formula, symmetry, system, method, phonon thermal conductivity parallel to c [W m-1 K-1]
Nb2Co2GaSb, "I-42d, tetragonal", temp. 300 K, ML-r2SCAN, 17.4
Cs2Te3, Cmc21, at 300 K, ML-r2SCAN+rVV10, 0.47
LiZnBO3, P-1, at 300 K, ML-r2SCAN, 9.5
CrOF3, P41, at 300 K, ML-r2SCAN+U, 1.57
Ra2MoF8, "C2/m, monoclinic", temp. 300 K, ML-r2SCAN+U+rVV10, 1.29
KNa2AgO2, "Pnnm, orthorhombic", temp. 300 K, ML-r2SCAN, 2.85
C10H4I2O3, "P-1, triclinic", temp. 300 K, ML-r2SCAN+rVV10, 1.59
AgCuZr2Se4, I-42m, at 300 K, ML-r2SCAN+rVV10, 0.80
Y2Po2Se4S3, "C2, monoclinic", temp. 300 K, ML-r2SCAN+rVV10, 1.09
EuBO3, R-3c, at 300 K, ML-r2SCAN, 3.7
PbNi(SeO4)2, "R-3, rhombohedral", temp. 300 K, ML-r2SCAN+U, 1.13
ScCrO4Cl, P-1, at 300 K, ML-r2SCAN+U, 1.93
TbAsTe, "Pnma, orthorhombic", temp. 300 K, ML-r2SCAN, 4.2
V(PS4)Ti, "C2/c, monoclinic", temp. 300 K, ML-r2SCAN+U, 4.1
BaBi2O4, "Pnma, orthorhombic", temp. 300 K, ML-r2SCAN, 1.78
gallium trifluoride, "Cmcm, orthorhombic", temp. 300 K, ML-r2SCAN+rVV10, 9.0
BaInBiTe4, "P4/nbm, tetragonal", temp. 300 K, ML-r2SCAN+rVV10, 1.12
Be4ZrN4, "Imma, orthorhombic", temp. 300 K, ML-r2SCAN, 9.7
RbCuTiS3, "Cmcm, orthorhombic", temp. 300 K, ML-r2SCAN+rVV10, 3.7
ferrous bromide, "P-1, triclinic", temp. 300 K, ML-r2SCAN+U+rVV10, 0.80
LaSc3B2N6, "R-3m, rhombohedral", temp. 300 K, ML-r2SCAN, 4.2
Ca7Ni12MoO32, P1, at 300 K, ML-r2SCAN, 6.5
NaFrF4, "I4/mcm, tetragonal", temp. 300 K, ML-r2SCAN, 1.25
Sc5AgSe6S4, "R-3m, rhombohedral", temp. 300 K, ML-r2SCAN, 0.56
MgIn2Ge3Te2, "C2, monoclinic", temp. 300 K, ML-r2SCAN, 6.0
In6TeO12, "R-3, rhombohedral", temp. 300 K, ML-r2SCAN, 5.8
CaMg2Ga2N4, "Cm, monoclinic", temp. 300 K, ML-r2SCAN, 8.8
tantalum oxytrifluoride, "P2_12_12_1, orthorhombic", temp. 300 K, ML-r2SCAN, 2.91
Cd3BeTe4, "I-42m, tetragonal", temp. 300 K, ML-r2SCAN+rVV10, 4.0
MgB12C2, "Imma, orthorhombic", temp. 300 K, ML-r2SCAN, 41
CrCd3Ge6Bi6O27, P-1, at 300 K, ML-r2SCAN, 1.12
LiAg3Ru2O6, "C2/m, monoclinic", temp. 300 K, ML-r2SCAN, 13.0